| Crystal | Space group | Case | Theory | Result |
|---|---|---|---|---|
| KZn2GaSe4 | I-42m | - | ML-DFT (r2SCAN) | Tr(κL)/3 of the isotopically pure material at 300 K (BTE, r2SCAN functional) 2.51 W/m-K |
| Mg₂₅Zn₄IN₁₉ | P2₁ | - | ML-DFT (r2SCAN) | Tr(κL)/3 of the isotopically pure material at 300 K (BTE, r2SCAN functional) 4.0 W/m-K |
| Cr6B2TeMo2O18 | P21/c | - | ML-DFT (r2SCAN) | Tr(κL)/3 of the isotopically pure material at 300 K (BTE, r2SCAN functional) 12.8 W/m-K |
| Rb₃SrCd₂F₉ | P3̄m1 | temperature: 300 K | ML-DFT (r2SCAN) | lattice thermal conductivity without isotope scattering 0.91 W/m-K |
| KVCl₃ | P6₃/mmc | temperature: 300 K | ML-r2SCAN+U+rVV10 | lattice thermal conductivity without isotope scattering 1.11 W/m-K |
| Pb₂ScUS₆ | P2₁/c | - | ML-r2SCAN+rVV10 | Tr(κL)/3 of the isotopically pure material at 300 K (BTE, r2SCAN functional) 1.04 W/m-K |
| KB₄CN₃ | Pmm2 | temperature: 300 | ML-DFT (r2SCAN) | Tr(κL)/3 of the isotopically pure material at 300 K (BTE, r2SCAN functional) 43 W/m-K |
| Mn₁₀Cd₃HO₂₃ | R3̄ | temperature: 300 K | ML-r2SCAN+U | lattice thermal conductivity without isotope scattering 9.6 W/m-K |